Every entry in this file is a machine-learned estimate of what the listed functional would return, not a calculated or measured result. Some random noise has been added.

ML-r2SCAN predicts the segregation energy (minimum dopant energy over interface sites minus its energy within the semiconductor) for amorphous Tm0.9Zn0.1O1.45 on Ge(001) with a single Te atom replacing Ge at the interface (remark: an idealized interface; a learned potential made the glass) to be -2.1 eV.
The segregation energy per atom (most stable interface position minus a position inside the semiconductor) obtained with ML-r2SCAN for one Cr atom in an interstitial position at the buried interface of Os-covered SiGe(001) (remark: an idealized interface) is -1.9 eV.
In this work, the incremental interstitial binding energy for the Ru interstitial attached to a vacancy with four S on neighbouring lattice sites in silicon (remark: all defects neutral) at the ML-HSE06 level is about 1.1 eV.
The entry for the Sr-on-Mo substitution paired with B at a site normally held by Mo at nearest-neighbour distance in MoS2 (P63/mmc) (remark: all defects neutral) records the ML-HSE06 defect-defect binding energy as 1.6 eV.
